Estimates, from a fitted model

Columns: ML-estimated bulk modulus [GPa]; ML-estimated average atomic volume [Å³]; ML-estimated melting point [K]; ML-estimated highest phonon frequency [meV]
Cu2SiO4, 100 10.56 1477 118
NaOs2N6, 160 11.05 1267 131
NaBC3.16P0.84O8 (Cmcm), 24 12.75 679 243
K0.99AlSiNa0.01O4, 58 14.38 1576 130
Co0.01Fe0.99Cl3, 17 23.2 594 47.5
GeO7Te2, 42 13.86 1065 106
Ga3Y, 73 19.26 1264 26.9
AlNZr2, 160 16.01 2371 64.9